Calculated results with some random noise added

When a pair made of a N atom occupying an O lattice site and H in an interstitial position in o-hafnium oxide [Pca21] is calculated with approximate HSE06 hybrid DFT, the binding energy for (N_O-H_i)^{2-} formed from N_O^{-} + H_i^{-} (> 0 is attractive) is 0.36 eV.